Surrogate-model predictions

crystal & space group & system & method & remark & transition level above valence band (0/-1) [eV] \\
\hline
monoclinic HfO₂ & P2₁/c & lutetium–chromium complex (Lu_Hf–Crᵢ) & ML-predicted hybrid DFT (HSE06) & shallow levels aren't counted & 4.03 \\